Values estimated by a neural network for known or invented materials (not simulated directly)

formula & symmetry & case & theory & remark & result \\
\hline
orthorhombic Cu2SnTe3(010)/monoclinic ZrO2(110) & - & - & ML-r²SCAN+rVV10 with HSE06 band edges & this method failed a lab check & electron barrier height 2.10 eV \\
michenerite (BiPdTe) & - & - & ML-r²SCAN+rVV10 & - & ΔHf -0.35 eV/atom \\
Ca3Hf2O7 & Cmc2_1 & neutral V_Hf, hafnium-rich environment & ML-DFT (r2SCAN) & - & ΔEf 16.23 eV \\
Cu2MoO4 & I-43d & - & ML-r²SCAN+U and HSE06 & - & static dielectric constant ε0 7.6 \\
SrLu2Sc2O7 & Cmcm & (010) surface & ML-DFT (r2SCAN) & - & E_vac − E_VBM 4.61 eV \\
NaRh6As4 & P-6m2 & - & ML-DFT (r2SCAN) & - & plasma frequency 2.87 eV \\
amorphous 52.5Ta2O5-14.2Al2O3-25ZnO-8.3ZrO2 (mol%) & - & - & ML-r²SCAN+rVV10 & a learned potential made the glass & mass density 6.87 g/cm^3 \\
amorphous 31.6SiO2-28.2MgO-27.1TiO2-13Al2O3 (mol%) & - & - & ML-hybrid DFT (HSE06) & a learned potential made the glass & estimated bandgap energy with band tails included 4.54 eV \\